Calculated results with some random noise added

Task: estimate the approximate HSE06 result for V$_{\mathrm{O}}$–La$_{\mathrm{Al}}$ in alpha-aluminum oxide (space group R$\bar{3}$c).
Answer: trap depth E$_c$ − E$_t$ (0/−1) 1.09 eV